These calculated values have been blurred a little, so none is exact

approximate HSE06 gives the N_Ge–Si_Ge complex in Ge a binding energy (energy cost of separating the pair) for neutral pair from neutral constituents of 0.48 eV.
approximate HSE06 gives Ca on Hf's site next to Sc on Hf's site in monoclinic HfO2 (P21/c) a binding energy (energy cost of separating the pair) for Ca_Hf′′ + Sc_Hf′ -> (Ca_Hf–Sc_Hf)′′′ of -0.09 eV.
approximate HSE06 predicts that Si on Zr's site next to interstitial O in monoclinic ZrO2 (P21/c) has a binding energy (energy cost of separating the pair) for Si_Zr^× + O_i^× -> (Si_Zr–O_i)^× of 0.68 eV.
approximate HSE06 predicts that the Be_Al–Zn_Al complex in AlN has a binding energy (energy cost of separating the pair) for Be_Al^× + Zn_Al^• -> (Be_Al–Zn_Al)^• of 0.05 eV.
approximate HSE06 predicts that the Ge_Si–N_O complex in α-quartz SiO2 has a binding energy (energy cost of separating the pair) for neutral pair from neutral constituents of 0.49 eV.
approximate HSE06 predicts that the Sc_Ga–V_Ga complex in GaN (remark: Sc_Ga–v_Ga can rearrange into a lower defect) has a binding energy (energy cost of separating the pair) for neutral pair from neutral constituents of 0.39 eV.
approximate HSE06 predicts that the Al_Si–V_Si complex in Si has a binding energy (energy cost of separating the pair) for Al_Si′ + V_Si^× -> (Al_Si–V_Si)′ of 1.33 eV.
approximate HSE06 gives B on C's site next to B on C's site in 4H-SiC (P63mc) a binding energy (energy cost of separating the pair) for neutral pair from neutral constituents of 0.95 eV.
approximate HSE06 predicts that the C_O–Ca_Al complex in sapphire (Al2O3) has a binding energy (energy cost of separating the pair) for C_O^•• + Ca_Al′ -> (C_O–Ca_Al)^• of 2.35 eV.
approximate HSE06 predicts that the In_Ga–O_i complex in beta-Ga2O3 (C2/m, monoclinic) has a binding energy (energy cost of separating the pair) for In_Ga^× + O_i^× -> (In_Ga–O_i)^× of -0.18 eV.